Neural-network predictions for materials that may not exist (not first-principles results)

When Au4Zn2CaSeO11(100) surface [Pmma, #51] is calculated with ML-r2SCAN, the valence band maximum below the vacuum level is 5.77 eV.
We ran ML-r2SCAN on Mg2Sr6AsP3N4(10-2) surface [P2_1, #4] and found that its valence band maximum below the vacuum level is 2.68 eV.
When TaFeBa2O6(001) surface [P2_1/c, #14] is calculated with ML-r2SCAN, the valence band maximum below the vacuum level is 3.67 eV.
When the (01-12) surface of Pb3Ge2Se6 [R-3c] is calculated with ML-r2SCAN, the valence band maximum below the vacuum level is 5.29 eV.